These calculated values have been blurred a little, so none is exact

With approximate HSE06, we obtain for a S_O substitution in monoclinic HfO2 (P21/c) a transition level above valence band (+2/0) of 1.89 eV.

Calculations on the first-neighbour pair formed by one C atom in place of a host Al atom and the F-on-O substitution in α-Al2O3 with approximate HSE06 (remark: C_Al–F_O(-3) has rearranged away from the named sites; C_Al–F_O can rearrange into a lower defect) yield a transition level above valence band (0/-3) of 5.4 eV.

With approximate HSE06, we obtain for a complex of Hf on the Si site and a Li_i interstitial in α-quartz SiO2 (remark: the host may rearrange around Hf_Si–Li_i(-1)) a transition level for +1/-1 relative to the VBM of 5.73 eV.

With approximate HSE06, we obtain for the 1NN complex of one Al atom in place of a host Zr atom with the O monovacancy in monoclinic ZrO2 (P21/c) a transition level above valence band (+1/0) of 3.98 eV.

Calculations on C at a site normally held by N immediately neighbouring a single N vacancy in orthorhombic Si2N2O with approximate HSE06 (remark: C_N–v_N(0) can rearrange into a lower defect; C_N–v_N can rearrange into a lower defect) yield a thermodynamic charge transition level (0/-1) from the valence band of 3.74 eV.

Calculations on the nearest-neighbour pair of a vacant O site and the H_i defect in cubic Y2O3 with approximate HSE06 (remark: the atom fills the vacancy) yield a transition level above valence band (+3/+1) of 1.78 eV.

With approximate HSE06, we obtain for the nearest-neighbour pair of substitutional Mg on the Ga site and C at a site normally held by O in monoclinic Ga2O3 a 0/-1 level relative to the VBM of 3.34 eV.

With approximate HSE06, we obtain for Mg on Al's site next to Zn on Al's site in wurtzite AlN a (-1/-2) level measured from the valence band maximum of 1.21 eV.

Calculations on P on C's site next to vanadium (V, which isn't a vacancy) on Si's site in 4H-SiC (P63mc) with approximate DFT-HSE06 (remark: at or just beyond a band edge in HSE06) yield an acceptor ionization energy (0/−) of 2.93 eV.

With approximate HSE06, we obtain for substitutional Ta on the Hf site adjacent to O at an interstitial site in Hf0.5Zr0.5O2 in hafnia's polar orthorhombic form, with Hf and Zr in alternate (001) planes (remark: the host may rearrange around Ta_Hf–O_i(-3)) a ε(-2/-3) above the valence band maximum of 5.27 eV.

Calculations on a complex of phosphorus substituting for carbon and phosphorus in place of one carbon atom in C (Fd-3m) with approximate HSE06 (remark: P_C–P_C(0) has rearranged away from the named sites; the host may rearrange around P_C–P_C(0); P_C–P_C(-1) has rearranged away from the named sites; the host may rearrange around P_C–P_C(-1)) yield a ε(0/-1) above the valence band maximum of 3.39 eV.

Calculations on one P atom in place of a host Si atom next to H at an interstitial site in β-Si3N4 with approximate HSE06 yield a 0/-2 level, VBM-referenced of 3.8 eV.

With approximate HSE06, we obtain for a complex of Ge at a Ga site and substitutional Mn on the Ga sublattice in wurtzite GaN (P63mc) a ε(+1/0) − E_V of 1.04 eV.